Machine-learning estimates, not calculations

1. cubic Ca(110)/tetragonal Y₂BiO₂(101) stack: ML-predicted r2SCAN+rVV10 work of separation 1.86 J/m²
2. hexagonal Ta₃AlC₂(0001)/brownmillerite-type Ca₂Al₂O₅(110) stack: ML-predicted r2SCAN+rVV10 (remark: this method failed a lab check: work of separation) work of separation 1.54 J/m²
3. cubic LaMg(100)/α-W(100) stack: ML-predicted r2SCAN+rVV10 work of separation 3.03 J/m²
4. hexagonal Ni₃N(0001)/cubic V₃Sb(111) stack: ML-predicted r2SCAN+rVV10 work of separation 4.48 J/m²
5. orthorhombic ZnSiN₂(100)/cubic Si(111) stack: ML-predicted r2SCAN+rVV10 work of separation 2.22 J/m²
6. cubic YbHg(110)/cubic CoGa(110) stack: ML-predicted r2SCAN+rVV10 work of separation 2.24 J/m²
7. tetragonal TaMoN(001)/tetragonal Bi₂O₂Te(101) stack: ML-predicted r2SCAN+rVV10 (remark: this method failed a lab check: work of separation) work of separation 0.91 J/m²
8. rock-salt InTe(111)/cubic ScB₁₂(100) stack: ML-predicted r2SCAN+rVV10 work of separation 1.48 J/m²
9. orthorhombic PtSi(100)/orthorhombic MoO₃(100) stack: ML-predicted r2SCAN+rVV10 (remark: this method failed a lab check: work of separation) work of separation 1.33 J/m²
10. MAX-phase Zr₂InN(0001)/fcc Pt(110) stack: ML-predicted r2SCAN+rVV10 work of separation 6.05 J/m²
11. tetragonal PbTiO₃(100)/monoclinic BiO₂(111̄) stack: ML-predicted r2SCAN+rVV10 work of separation 0.85 J/m²
12. rhombohedral LiPb(101̄1)/hexagonal Mo₂GaC(0001) stack: ML-predicted r2SCAN+rVV10 work of separation 2.8 J/m²